A fitted model's guesses for real and hypothetical materials (not calculations)

We ran ML-r2SCAN on Zr6MnS2 (P-62m) and found that its estimated bandgap is 0.0 eV.
When LaAsS₄ (I4₁/amd) is calculated with ML-r2SCAN, the estimated bandgap is 2.0 eV.
When Ca4InAg8P4Ru (P4/nmm) is calculated with ML-r²SCAN+rVV10, the estimated bandgap is 0.0 eV.
We ran ML-r2SCAN on TaNi₅Te₄SeS (Cmcm) and found that its estimated bandgap is 0.0 eV.
When MgSc₂Mn₄Ga₂CuO₁₆ (Imm2) is calculated with ML-r²SCAN+U, the estimated bandgap is 1.0 eV.
We ran ML-r2SCAN on BaCa2Al2Si2 (Immm) and found that its estimated bandgap is 0.0 eV.
We ran ML-r²SCAN+rVV10 on Ba₆Bi₅As₆Au₃ (P2₁/m) and found that its estimated bandgap is 0.0 eV.
When Yb₃GeO (Pnma) is calculated with ML-r2SCAN, the estimated bandgap is 0.0 eV.
When Sr₁₀(PO₄)₆Se (P3̄) is calculated with ML-TASK, the estimated bandgap is 5.5 eV.
When Sr4MgFeRu2O12 (I4/m) is calculated with ML-r²SCAN+U, the estimated bandgap is 0.0 eV.
We ran ML-r²SCAN+rVV10 on Cu6AgP3F4 (Cm) and found that its estimated bandgap is 0.0 eV.
When SnZn₁₁Se₄S₈ (P2/m) is calculated with ML-r²SCANh, the estimated bandgap is 1.8 eV.
We ran ML-r2SCAN on Hf₉C₆As₄ (P3̄m1) and found that its estimated bandgap is 0.0 eV.
We ran ML-r²SCAN+rVV10 on Ge₄Te₃Au₄S (P4/mmm) and found that its estimated bandgap is 0.0 eV.
When LaTaNbIr2 (I-4m2) is calculated with ML-r2SCAN, the estimated bandgap is 0.0 eV.
When TiAg₈Zn₂ (C2/m) is calculated with ML-r2SCAN, the estimated bandgap is 0.0 eV.